README: all listed values are machine-learned estimates of what the stated method would give and should not be cited as calculations or measurements. Some random noise has been added.

Result for substitutional Sn at the interface of Si(001) with an overlayer of Hf3Ge2 (U3Si2 type) (remark: an idealized interface), surrogate r2SCAN level, segregation energy per dopant atom: about -0.7 eV.
Property: segregation energy (dopant energy at the best interface site minus that inside the semiconductor); system: an interstitial Zr atom located at the Si(110)/IrSi boundary (remark: an idealized interface); surrogate r2SCAN value: about -2.08 eV.
If you need the interfacial dopant segregation energy for the HfSn/Si(001) heterointerface hosting a single Ga atom replacing Si (remark: an idealized interface), surrogate r2SCAN gives -1.1 eV.
The short answer is that the surrogate HSE06 pair stabilization energy (energy saved by combining two neutral defects into a neutral complex) for the first-neighbour pair formed by a single Se atom replacing F and Ga substituting for Ca in fluorite CaF2 is 6.2 eV.
The binding energy (neutral pair relative to its separate neutral parts, positive if bound) obtained with surrogate HSE06 for an interstitial Ag atom directly beside the V_O defect in La2O3 (P-3m1) is about 2.96 eV.
Based on surrogate r2SCAN+rVV10, the work of adhesion (energy per area to part the interface into relaxed surfaces, leaving the impurity where the energy is lower) for the interface between Cu(111) and YF3(010) (β-YF3 structure) containing 2.7 O atoms per square nanometre (remark: this method failed a lab check: a work of adhesion's change between two substrates) is estimated at 0.7 J/m².
